Properties predicted by machine learning for possibly hypothetical materials:

1. C4H8AgNO4S2 (P21/c): ML-r2SCAN meta-GGA optical dielectric constant calculated with r2SCAN 3.0
2. Tl<sub>2</sub>Bi<sub>4</sub>IrRuO<sub>16</sub> (Cmmm, No. 65): ML-r2SCAN meta-GGA Drude plasma frequency 1.6 eV